Properties predicted by machine learning for materials that may not exist

Calculations on ReMg (space group P4/mmm, No. 123) with ML-r²SCAN yield a Fermi-level spin polarization magnitude of 2.4 %.

Calculations on V3Fe5Au2 (space group Cmmm) with ML-r²SCAN yield a Fermi-level spin polarization magnitude of 18.2 %.

Calculations on Gd2Ni3Ge (space group P6_3/mmc, No. 194) with ML-r2SCAN+rVV10 yield a Fermi-level spin polarization magnitude of 1.2 %.

Calculations on NiGe6Se (space group Fm-3m, No. 225) with ML-GGA-PBEsol yield a Fermi-level spin polarization magnitude of 5.7 %.